{"formula": "La₆Hf₂In₅SnRh₃", "sg": "P3m1", "xc": "ML-DFT-r2SCAN", "bare Drude plasma energy [eV]": 1.89}
{"formula": "NiZnSb4", "sg": "P2/m", "xc": "ML-r2SCAN+rVV10", "elastic stiffness constant C66 [GPa]": 38.2}
{"formula": "GaP(100) (F4̄3m) with a NiSi₂(110) (Fm3̄m) overlayer", "xc": "ML-r2SCAN+rVV10", "interface dipole potential [eV]": -0.75}
{"formula": "NaNbI₆", "sg": "P2₁/c", "xc": "ML-r2SCAN+rVV10", "estimated direct gap E_g^dir [eV]": 0.81}
{"formula": "PdSO3", "sg": "P21/m", "xc": "ML-r2SCAN+rVV10", "Pugh's ductility index (B/G)": 2.13}
{"formula": "PdAsS", "sg": "P2₁3", "xc": "ML-DFT-r2SCAN", "Debye sound velocity v_D [km s⁻¹]": 2.85}
{"formula": "In₅Bi", "sg": "C2/m", "xc": "ML-DFT-r2SCAN", "bulk modulus [GPa]": 40}
{"formula": "Ti₂NbMo", "sg": "Immm", "xc": "ML-DFT-r2SCAN", "ε_1 at 633 nm": -2.5}
{"formula": "K₂BeCrO₄", "sg": "Fddd", "xc": "ML-r2SCAN+rVV10", "ω_max [1/cm]": 1004}
{"formula": "GdGaO₃(110) (Pnma) on a Si₂N₂O(110) (Cmc2₁) substrate", "xc": "ML-r2SCAN+rVV10 with HSE06 band edges", "remark": "4f levels left out", "CBO (GdGaO₃ − Si₂N₂O) [eV]": -2.02}
{"formula": "La₂NiIr", "sg": "P2₁/m", "xc": "ML-DFT-r2SCAN", "Pugh's ductility index (B/G)": 3.79}
{"formula": "AgSc₂Sb₃", "sg": "R3̄c", "xc": "ML-r2SCAN+rVV10", "energy of cohesion [eV/atom]": 3.93}